# Values estimated by a neural network

We ran ML-HSE06 on the (110) surface of CsRbSn2Cl6 [C2/c] (from the bulk band edges) and found that its ionization energy is 6.19 eV.
We ran ML-r2SCAN+rVV10 on the (110) surface of NaCrSnSe4 [Pm] (from the bulk band edges) and found that its ionization energy is 5.50 eV.